These calculated values have been blurred a little, so none is exact

Crystal; Case; Theory; Binding energy (positive if they attract) (Fermi level at mid-gap) [eV]
baddeleyite-type hafnium oxide; Sr_Hf-W_Hf; approximate hybrid DFT (HSE06); 0.79